Machine-learning estimates for materials that may not exist.

crystal, space group, system, method, result
rhombohedral ordered Mg0.5Zn0.5Se, No. 160, at T = 300 K, ML-r2SCAN+rVV10, lattice thermal conductivity κ_pure of isotopically pure material 14.4 W/mK
Ba5Mg5Te4Se6, Pmn21, at 300 K, ML-r2SCAN+rVV10, lattice thermal conductivity κ_pure of isotopically pure material 1.19 W/mK
Na15Ta2NbO15, P4122, at 300 K, ML-DFT (r2SCAN), lattice thermal conductivity κ_pure of isotopically pure material 2.22 W/mK
Li5TaO5, C2/m, -, ML-DFT (r2SCAN), "Tr(κ_L)/3 of the isotopically pure material at room temperature (BTE, r2SCAN functional) 4.9 W/mK"
triclinic cesium sodium niobium sulfide Cs2NaNbS4, No. 2, at T = 300 K, ML-r2SCAN+rVV10, lattice thermal conductivity κ_pure of isotopically pure material 0.42 W/mK
orthorhombic terbium gallium copper sulfide Tb2GaCu3S6, No. 38, at T = 300 K, ML-DFT (r2SCAN), lattice thermal conductivity κ_pure of isotopically pure material 1.55 W/mK
monoclinic In2SiO5, No. 15, at T = 300 K, ML-DFT (r2SCAN), lattice thermal conductivity κ_pure of isotopically pure material 4.7 W/mK
trigonal AlVSbO6, No. 156, at T = 300 K, ML-DFT (r2SCAN), lattice thermal conductivity κ_pure of isotopically pure material 16.6 W/mK